Estimates for ideal, clean interfaces

PrCd(110)/CaZnF4(001); surrogate r2SCAN+rVV10 (remark: this method failed a lab check: work of separation); work of separation: 1.31 J/m2
I4/mmm In(101) on I4/mmm Bi2O2Se(101); surrogate r2SCAN+rVV10 (remark: this method failed a lab check: work of separation); work of separation: 0.66 J/m2